| Crystal | Symmetry | Method | Remark | Result |
|---|---|---|---|---|
| PdCuB14 | P4/mmm | ML-r²SCAN | - | plasmonic quality −ε1/ε2 at 633 nm 0.02 |
| Zr2InN(0001)/RbNdSe2(0001) contact | - | ML-r²SCAN+rVV10 with HSE06 band edges | this method failed a lab check; 4f levels left out | hole barrier 0.00 eV |